Machine-learning estimates for real and hypothetical materials (not calculations).

When HfVSi2O7 [C2] is calculated with ML-r²SCAN+U and HSE06, the ion-clamped dielectric constant is 3.24.
When K$_{3}$O$_{37}$Si$_{11}$Ta$_{3}$Tm$_{4}$ [Ima2, no. 46] is calculated with ML-r²SCAN+U, the ion-clamped dielectric constant is 2.87.
We ran ML-HSE06 on As$_{2}$BaFeO$_{8}$ [C2/m, no. 12] and found that its ion-clamped dielectric constant is 3.96.
We ran ML-HSE06 on iron technetium oxide (FeTc$_{2}$O$_{4}$) [I4$_{1}$/a, no. 88] and found that its ion-clamped dielectric constant is 7.75.
We ran ML-HSE06 on potassium zinc hydride (K$_{3}$ZnH$_{5}$) [I4/mcm, no. 140] and found that its ion-clamped dielectric constant is 2.77.
When Mg$_{3}$SSe$_{2}$ [Immm, no. 71] is calculated with ML-r2SCAN, the r2SCAN high-frequency relative permittivity is 5.54.
When magnesium aluminum nitride (Mg$_{3}$AlN$_{3}$) [P2$_{1}$/c, no. 14] is calculated with ML-HSE06, the ion-clamped dielectric constant is 4.51.
When yttrium iron chromium oxide (Y$_{2}$FeCrO$_{6}$) [P2$_{1}$/c, no. 14] is calculated with ML-HSE06, the ion-clamped dielectric constant is 4.82.